ML estimates for possibly hypothetical materials

1. AgNbO3/YAl0.5Lu0.5O3 interface, coherently strained to (001)-oriented Ba0.5Ca0.5Zr0.5Hf0.5O3: an ML model of a dielectric-dependent hybrid with spin–orbit coupling (remark: this method failed a lab check) electron barrier from the first layer into the second 3.66 eV
2. SrZr0.75Sn0.25O3/KNb0.5Sb0.5O3 on SrHfO3(001): an ML model of a dielectric-dependent hybrid with spin–orbit coupling (remark: this method failed a lab check) electron barrier from the first layer into the second -2.03 eV
3. β-AlGaO3/β-(Al0.75Ga0.25)2O3 interface, coherently strained to (010)-oriented β-Ga2O3: an ML model of a dielectric-dependent hybrid with spin–orbit coupling (remark: this method failed a lab check) electron barrier from the first layer into the second 0.38 eV
4. YAl0.5In0.5O3/LaAl0.75In0.25O3 interface, coherently strained to (001)-oriented NdScO3: an ML model of a dielectric-dependent hybrid with spin–orbit coupling (remark: this method failed a lab check) electron barrier from the first layer into the second 0.18 eV
5. β-AlGaO3/β-AlIn0.25Ga0.75O3 interface, coherently strained to (−201)-oriented β-Al1.25In0.5Ga0.25O3: an ML model of a dielectric-dependent hybrid with spin–orbit coupling (remark: this method failed a lab check) electron barrier from the first layer into the second -0.15 eV
6. β-Ga2O3/β-Al1.25In0.5Ga0.25O3 on β-In0.25Ga1.75O3(010): an ML model of a dielectric-dependent hybrid with spin–orbit coupling (remark: this method failed a lab check) electron barrier from the first layer into the second 0.47 eV
7. β-Al0.25In0.25Ga1.5O3/β-In2O3 on β-Ga2O3(010): an ML model of a dielectric-dependent hybrid with spin–orbit coupling (remark: this method failed a lab check) electron barrier from the first layer into the second -1.47 eV
8. SrZr0.5Ti0.5O3/Sr0.5Pb0.5HfO3 on LaScO3(001): an ML model of a dielectric-dependent hybrid with spin–orbit coupling (remark: this method failed a lab check) electron barrier from the first layer into the second 0.55 eV
9. β-Al1.25In0.5Ga0.25O3/β-Al1.5In0.25Ga0.25O3 interface, coherently strained to (010)-oriented β-YIn0.25Fe0.75O3: an ML model of a dielectric-dependent hybrid with spin–orbit coupling (remark: this method failed a lab check) electron barrier from the first layer into the second 0.53 eV
10. β-Al0.25In0.25Ga1.5O3/β-AlIn0.25Ga0.75O3 on β-Al0.75Ga1.25O3(−201): an ML model of a dielectric-dependent hybrid with spin–orbit coupling (remark: this method failed a lab check) electron barrier from the first layer into the second 0.54 eV
11. β-Al1.25In0.5Ga0.25O3/β-Al1.5Ga0.5O3 on β-Al1.5Ga0.5O3(−201): an ML model of a dielectric-dependent hybrid with spin–orbit coupling (remark: this method failed a lab check) electron barrier from the first layer into the second 0.84 eV
12. BiAl0.75Sc0.25O3/CaTiO3 interface, coherently strained to (001)-oriented LaAlO3: an ML model of a dielectric-dependent hybrid with spin–orbit coupling (remark: this method failed a lab check) electron barrier from the first layer into the second -0.27 eV
13. β-Ga2O3/β-(Al0.125Ga0.875)2O3 interface, coherently strained to (−201)-oriented β-In0.25Ga1.75O3: an ML model of a dielectric-dependent hybrid with spin–orbit coupling (remark: this method failed a lab check) electron barrier from the first layer into the second 0.17 eV
14. Ca0.5Pb0.5HfO3/BaSnO3 interface, coherently strained to (001)-oriented Ca0.5Pb0.5Zr0.5Sn0.5O3: an ML model of a dielectric-dependent hybrid with spin–orbit coupling (remark: this method failed a lab check) electron barrier from the first layer into the second -2.62 eV
15. LaScO3/Sr0.5Pb0.5Hf0.75Sn0.25O3 interface, coherently strained to (001)-oriented LaScO3: an ML model of a dielectric-dependent hybrid with spin–orbit coupling (remark: this method failed a lab check) electron barrier from the first layer into the second -1.31 eV
16. β-(Al0.75In0.25)2O3/β-Al0.5In0.25Ga1.25O3 interface, coherently strained to (001)-oriented β-Al1.25Ga0.75O3: an ML model of a dielectric-dependent hybrid with spin–orbit coupling (remark: this method failed a lab check) electron barrier from the first layer into the second -0.58 eV